| compound | symmetry | theory | modulus of rigidity (G) [GPa] |
|---|---|---|---|
| Ca6Hg3AuAg18 | P63/m | ML-r2SCAN | 20.1 |
| Ta2ZrC3 | C2/c | ML-r2SCAN | 218 |